{"formula": "nickel niobium fluoride NiNb3F18", "sg": "P321, #150", "xc": "ML-DFT-HSE06", "predicted energy band gap [eV]": 3.17}
{"formula": "lanthanum gold oxide LaAu2O4", "sg": "C2/c, #15", "case": "O hopping between interstitial positions, ion charge: 1, path: the easiest", "xc": "ML-HSE06 on a learned potential's paths", "activation energy for migration [eV]": 0.98}
{"formula": "film of largely disordered SrZr on HfSiO4, with 7 interfacial O atoms per nm²", "xc": "ML-DFT-r2SCAN", "remark": "a learned potential made the glass; this method failed a lab check", "effective metal work function [eV]": 3.58}
{"formula": "film of Mn3Rh on HfO2", "xc": "ML-DFT-r2SCAN", "remark": "a learned potential made the glass; this method failed a lab check", "effective metal work function [eV]": 4.22}
{"formula": "amorphous TiTaON (23 at.% Ti, 9.9 at.% Ta, 59.7 at.% O and 7.4 at.% N)", "xc": "ML-DFT-r2SCAN", "remark": "a learned potential made the glass", "formation energy per atom [eV per atom]": -2.51}
{"formula": "tetragonal TiAl(001) deposited on rhombohedral Bi2Te3(0001)", "xc": "ML-r²SCAN+rVV10 with HSE06 band edges", "remark": "this method failed a lab check", "n-SBH [eV]": -0.70}
{"formula": "SrHfV2GaPdO10", "sg": "C2/c", "xc": "ML-DFT-HSE06", "predicted energy band gap [eV]": 2.21}
{"formula": "amorphous Bi75Ti25 oxide", "xc": "ML-r²SCAN+rVV10", "remark": "a learned potential made the glass", "mass density [g cm⁻³]": 7.71}